formula	method	remark	effective work function [eV]
Sn$_{3}$W electrode on a-SiO$_{2}$	ML-r2SCAN	a learned potential made the glass; this method failed a lab check	4.24
W$_{3}$Nb electrode on a-ZrO$_{2}$	ML-r2SCAN	a learned potential made the glass; this method failed a lab check	3.97
crystalline Ag$_{3}$Nb electrode on a-HfSiO$_{4}$, with 4.5 O/nm² at the interface	ML-r2SCAN	a learned potential made the glass; this method failed a lab check	4.92
crystalline W3Zn on amorphous ZrO2	ML-r2SCAN	a learned potential made the glass; this method failed a lab check	3.94
Re$_{3}$Mn electrode on a-HfO$_{2}$, with 2 O/nm² at the interface	ML-r2SCAN	a learned potential made the glass; this method failed a lab check	4.25
crystalline Pd$_{3}$Ir electrode on a-HfO$_{2}$	ML-r2SCAN	a learned potential made the glass; this method failed a lab check	5.08
Cr$_{3}$Ir electrode on a-SiO$_{2}$	ML-r2SCAN	a learned potential made the glass; this method failed a lab check	4.27
Cr$_{3}$Tc electrode on a-SiO$_{2}$	ML-r2SCAN	a learned potential made the glass; this method failed a lab check	4.06